At the ML-r²SCAN level, BrLuMoO4 [P-1] shows a conduction-band effective mass of 1.78 m_e.

At the ML-r²SCAN level, Cr8F48Hf7Zr [I4/mmm] shows a conduction-band effective mass of 8.2 m_e.

At the ML-r2SCAN+rVV10 level, C2H10F7N2Ta [C2/c] shows a conduction-band effective mass of 22.1 m_e.

At the ML-r2SCAN+rVV10 level, BiCdCl6Cs [P312] shows a conduction-band effective mass of 1.50 m_e.

At the ML-r²SCAN level, Al2O5Zr [Pbam] shows a conduction-band effective mass of 1.27 m_e.

According to ML-r²SCAN, MnNd4OTe6 [P6_3mc] has a conduction-band effective mass of 2.02 m_e.

According to ML-r²SCAN, Ag2TiF6 [P42/mnm] has a conduction-band effective mass of 8.9 m_e.

At the ML-r²SCAN level, Bi10O12(SeO4)3 [C2] shows a conduction-band effective mass of 0.89 m_e.

At the ML-r²SCAN level, GeP4TiZn2 [I-4] shows a conduction-band effective mass of 0.74 m_e.

At the ML-r2SCAN+U+rVV10 level, Br3MgRb [R-3c] shows a conduction-band effective mass of 0.30 m_e.

According to ML-r2SCAN+rVV10, InAl2BS6 [P31] has a conduction-band effective mass of 0.62 m_e.

According to ML-r2SCAN+rVV10, BaCaAgAs [F-43m] has a conduction-band effective mass of 0.177 m_e.